Estimates for ideal, clean interfaces

formula & functional & remark & work per unit area to separate the interface into two free surfaces [J m-2] \\
\hline
TiIr₃(110) [Pm3̄m] grown on BaTiO₃(010) [Amm2] & surrogate r2SCAN+rVV10 & this method failed a lab check: work of separation & 2.27 \\
Fdd2 Y3Ge5(010) on I41/a BaMoO4(101) & surrogate r2SCAN+rVV10 & this method failed a lab check: work of separation & 1.01 \\